Task: estimate the ML-HSE06 result for a native O interstitial in BaAl2O7Ga2 in R32, no. 155 (remark: further charges may be stable).
Answer: transition level ε(+/0) measured from the VBM 1.14 eV

Q: What does ML-r2SCAN with HSE06 band edges give for a vacant O site in tricalcium divanadate in R-3m, no. 166 (remark: further charges may be stable)?
A: The transition level ε(+/0) measured from the VBM is 4.02 eV.

Task: estimate the ML-HSE06 result for Al replacing Mg in InMg2SbN4 in Pmn21, no. 31 (remark: further charges may be stable).
Answer: transition level ε(+/0) measured from the VBM 2.22 eV

Q: What does ML-HSE06 give for vanadium replacing Ta in tantalum oxide nitride in C2/m, no. 12 (remark: further charges may be stable)?
A: The transition level ε(+/0) measured from the VBM is 0.50 eV.

Task: estimate the ML-r2SCAN with HSE06 band edges result for a native Sr interstitial in HfSr7N6 in Pbcn, no. 60 (remark: further charges may be stable).
Answer: transition level ε(+/0) measured from the VBM 2.13 eV

Task: estimate the ML-DD-RSH-CAM result for Cr replacing Mg in ordered Mg0.75Zn0.25Se in P-43m, no. 215 (remark: further charges may be stable).
Answer: transition level ε(+/0) measured from the VBM 1.22 eV

Q: What does ML-r2SCAN+rVV10 with HSE06 band edges give for Ge replacing As in Sn2Ba3As4 in C2/c, no. 15 (remark: further charges may be stable)?
A: The transition level ε(+/0) measured from the VBM is 0.09 eV.

Q: What does ML-HSE06 give for Mo replacing As in BaGe2As2 in P42mc, no. 105 (remark: further charges may be stable)?
A: The transition level ε(+/0) measured from the VBM is 0.07 eV.

Task: estimate the ML-r2SCAN+rVV10 with HSE06 band edges result for a S antisite on the Lu site in Lu3Cs3Ge4Se3S9 in P21/m, no. 11 (remark: further charges may be stable).
Answer: transition level ε(+/0) measured from the VBM 0.63 eV

Q: What does ML-HSE06 give for Y replacing Cd in ordered Mg0.2Cd0.8S in R3m, no. 160 (remark: further charges may be stable)?
A: The transition level ε(+/0) measured from the VBM is 2.38 eV.

Task: estimate the ML-HSE06 result for Pd replacing O in Sn2TiO4 in P42/mbc, no. 135 (remark: further charges may be stable).
Answer: transition level ε(+/0) measured from the VBM 0.74 eV

Task: estimate the ML-r2SCAN+rVV10 with HSE06 band edges result for Mo replacing As in silicon diarsenide in Pbam, no. 55 (remark: further charges may be stable).
Answer: transition level ε(+/0) measured from the VBM 0.28 eV

Task: estimate the ML-DD-RSH-CAM result for Zr replacing Sc in Sc2CaS4 in Pnma, no. 62 (remark: further charges may be stable).
Answer: transition level ε(+/0) measured from the VBM 2.35 eV

Task: estimate the ML-r2SCAN with HSE06 band edges result for Cr replacing Hf in ordered Hf0.75Ti0.25O2 in P-1, no. 2 (remark: further charges may be stable).
Answer: transition level ε(+/0) measured from the VBM 1.48 eV

Q: What does ML-r2SCAN with HSE06 band edges give for Sb replacing Sn in ordered CdSn0.5Si0.5P2 in I-4, no. 82 (remark: further charges may be stable)?
A: The transition level ε(+/0) measured from the VBM is 1.47 eV.

Task: estimate the ML-DD-RSH-CAM result for a vacant O site in Zn2NiO3 in Imm2, no. 44 (remark: further charges may be stable).
Answer: transition level ε(+/0) measured from the VBM 2.34 eV